Estimated by a model fitted to DFT

When a scandium-on-hafnium substitution adjacent to a tantalum-on-hafnium substitution in baddeleyite-type HfO2 is calculated with surrogate HSE06 hybrid DFT (remark: shallow levels aren't counted), the transition level above valence band (+1/0) is 0.34 eV.
When an arsenic-on-oxygen substitution adjacent to a rhenium-on-aluminum substitution in sapphire (Al2O3) is calculated with ML-predicted HSE06 hybrid DFT (remark: shallow levels aren't counted), the transition level above valence band (0/-1) is 5.34 eV.
We ran ML-estimated HSE06 hybrid DFT on Mg on Si's site next to Sc on Si's site in α-quartz SiO2 (P3221) (remark: shallow levels aren't counted) and found that its transition level above valence band (+1/0) is 0.46 eV.
We ran surrogate HSE06 hybrid DFT on an iron-on-gallium substitution adjacent to oxygen at an interstitial site in Ga1 N1 (remark: shallow levels aren't counted) and found that its transition level above valence band (+1/0) is 0.62 eV.